Surrogate-model predictions

With estimated r2SCAN+rVV10, we obtain for I4/mmm In(101) on P63/mmc CuScO2(10-10) (remark: this method failed a lab check: work of separation) a work of separation of 0.64 J/m².

With estimated r2SCAN+rVV10, we obtain for a CsCl-type NdCd(110)/tetragonal Zr5Te4(100) stack a work of separation of 1.26 J/m².

With estimated r2SCAN+rVV10, we obtain for a L12 VIr3(111)/orthorhombic BaI2(001) stack (remark: this method failed a lab check: work of separation) a work of separation of 0.78 J/m².

With estimated r2SCAN+rVV10, we obtain for a film of Pb(111) on Nb-terminated 211 MAX-type Nb2AlC(0001) (remark: this method has passed no lab check, and failed one on pairs that react) a work of separation of 2.7 J/m².

With estimated r2SCAN+rVV10, we obtain for Pm-3n Nb3Ge(111) on I41md NbAs(101) a work of separation of 3.33 J/m².

Calculations on P4/nmm WO3(001) on P4/nmm SrTiN2(001) with estimated r2SCAN+rVV10 yield a work of separation of 0.86 J/m².

With estimated r2SCAN+rVV10, we obtain for Fm-3m Co(111) on Fm-3m SrF2(111) (remark: this method failed a lab check: work of separation) a work of separation of 0.45 J/m².

With estimated r2SCAN+rVV10, we obtain for Pm-3m NbO(100) on Pm-3m ScPt(111) a work of separation of 3.1 J/m².

With estimated r2SCAN+rVV10, we obtain for a cubic Ir(110)/trigonal MgCl2(0001) stack (remark: this method failed a lab check: work of separation) a work of separation of 0.36 J/m².

Calculations on a film of Sn(100) on ZrO2(−111) (baddeleyite type) with estimated r2SCAN+rVV10 (remark: this method failed a lab check: a work of adhesion's change between two substrates) yield a work of separation of 0.56 J/m².

Calculations on a fcc Pt(110)/rhombohedral KErTe2(10-14) stack with estimated r2SCAN+rVV10 (remark: this method failed a lab check: work of separation) yield a work of separation of 1.97 J/m².

With estimated r2SCAN+rVV10, we obtain for P4/mmm FePt(001) on Fd-3m Fe3O4(100) a work of separation of 3.36 J/m².

Calculations on a film of Cd(0001) on ζ-Fe2N-type W2C(111) with estimated r2SCAN+rVV10 (remark: this method has passed no lab check, and failed one on pairs that react) yield a work of separation of 2.24 J/m².

Calculations on Fm-3m Rh(100) on Pnma Sb2Se3(100) with estimated r2SCAN+rVV10 (remark: this method failed a lab check: work of separation) yield a work of separation of 2.48 J/m².

Calculations on F-43m ZnSe(110) on P-4m2 AlInP2(112) [zincblende (110)] with estimated r2SCAN+rVV10 yield a work of separation of 1.54 J/m².

Calculations on an orthorhombic NbB(001)/hexagonal Hf3Al3C5(0001) stack with estimated r2SCAN+rVV10 yield a work of separation of 3.2 J/m².

With estimated r2SCAN+rVV10, we obtain for a hexagonal TiSe(10-10)/bcc Li(100) stack a work of separation of 1.3 J/m².

With estimated r2SCAN+rVV10, we obtain for a L10 NbIr(100)/tetragonal VNi3(101) stack a work of separation of 5.99 J/m².

With estimated r2SCAN+rVV10, we obtain for a hexagonal Cr2AlC(10-10)/fcc Co(110) stack a work of separation of 2.68 J/m².

Calculations on an orthorhombic YF3(101)/trigonal Nd2O2S(0001) stack with estimated r2SCAN+rVV10 yield a work of separation of 1.08 J/m².

Calculations on R-3m Y2C(0001) on I4/mmm In(101) with estimated r2SCAN+rVV10 yield a work of separation of 2.2 J/m².

With estimated r2SCAN+rVV10, we obtain for a 1T-PtTe2(0001)/hexagonal SrPd5(0001) stack a work of separation of 1.95 J/m².

Calculations on R-3m RbLuS2(0001) on P4/nmm BiOBr(001) with estimated r2SCAN+rVV10 yield a work of separation of 0.31 J/m².

With estimated r2SCAN+rVV10, we obtain for a hexagonal La10Si8O3(10-10)/cubic Laves phase ZrW2(111) stack a work of separation of 3.42 J/m².

With estimated r2SCAN+rVV10, we obtain for a cubic AuZn(110)/B27-TiB(001) stack a work of separation of 3.14 J/m².

Calculations on a rhombohedral Sr2NI(10-14)/tetragonal PbTiO3(210) stack with estimated r2SCAN+rVV10 yield a work of separation of 2.19 J/m².

With estimated r2SCAN+rVV10, we obtain for a hcp Os(10-11)/tetragonal Sn(110) stack a work of separation of 3.37 J/m².

Calculations on Fm-3m Al(100) on P63/mmc Ru(10-11) with estimated r2SCAN+rVV10 yield a work of separation of 4.79 J/m².

Calculations on a hexagonal ZrNi3(10-10)/cubic VH2(111) stack with estimated r2SCAN+rVV10 yield a work of separation of 3.35 J/m².

With estimated r2SCAN+rVV10, we obtain for Cmcm FeAl6(100) on P42/mnm IrO2(100) a work of separation of 4.68 J/m².

With estimated r2SCAN+rVV10, we obtain for P42/mnm Ti2N(110) on Fm-3m Au(100) a work of separation of 4.42 J/m².

Calculations on a tetragonal Hf3Si2(100)/monoclinic NbTe2(10-1) stack with estimated r2SCAN+rVV10 yield a work of separation of 2.34 J/m².